Estimates, from a fitted model

For each compound: ML-estimated bulk modulus [GPa]; ML-estimated Debye temperature [kelvins]
TlRhI4, 18 110
K0.03Rb0.97F, 28 230
K6MnFe2W3O16, 80 350
Re3Se7Br6.79Y0.21, 17 140
Zn3InGe3As7, 69 300
TlSbO4, 160 360
YHfGe, 90 280
NaV2, 63 320
HfB1.8Te0.2, 200 550
Si6Sn2O, 77 360
Te2Sn (space group Fm-3m), 35 150